Surrogate-model predictions

- P-6m2 TaN(10-10) on Pm-3m NbO(100): ML-r2SCAN+rVV10 separation work 4.88 J m⁻²
- MnF2(110) with a TiB2(10-12) overlayer: ML-r2SCAN+rVV10 (remark: this method failed a lab check: work of separation) separation work 1.97 J m⁻²
- Y3Ge4(001) with a Cd(10-10) overlayer: ML-r2SCAN+rVV10 separation work 1.62 J m⁻²
- TiSb2(110) with a Fe3Al2Si4(010) overlayer: ML-r2SCAN+rVV10 separation work 2.28 J m⁻²
- Co2MnSi(110) with a NbTe4(100) overlayer: ML-r2SCAN+rVV10 separation work 1.38 J m⁻²
- PbS(110) with a KSmS2(10-14) overlayer: ML-r2SCAN+rVV10 separation work 0.55 J m⁻²
- hexagonal Co(10-11) with a PtGe(001) overlayer: ML-r2SCAN+rVV10 separation work 3.05 J m⁻²
- I41md NbAs(001) on Pnma Ni2Ge(100): ML-r2SCAN+rVV10 separation work 3.74 J m⁻²
- NiB(010) with a Ti2InN(10-10) overlayer: ML-r2SCAN+rVV10 separation work 2.34 J m⁻²
- orthorhombic perovskite-type CaTiO3(100) with a K(110) overlayer: ML-r2SCAN+rVV10 (remark: this method failed a lab check: a work of adhesion's change between two substrates) ideal work of separation (W_sep) 0.71 J m⁻²
- CaAgP(0001) with a CaMg2N2(0001) overlayer: ML-r2SCAN+rVV10 separation work 0.73 J m⁻²
- BaF2(111) with a Ta(110) overlayer: ML-r2SCAN+rVV10 (remark: this method failed a lab check: work of separation) separation work 0.83 J m⁻²
- HgCdTe2(001) [zincblende (100)] with a FePd(101) overlayer: ML-r2SCAN+rVV10 (remark: this method failed a lab check: work of separation) separation work 1.31 J m⁻²
- TiH2(101) with a Cu3Ge(001) overlayer: ML-r2SCAN+rVV10 separation work 1.98 J m⁻²
- VP(10-10) with a TiB(101) overlayer: ML-r2SCAN+rVV10 separation work 3.51 J m⁻²
- Si(111) with a Ta2Si(211) overlayer: ML-r2SCAN+rVV10 (remark: this method failed a lab check: work of separation) separation work 3.25 J m⁻²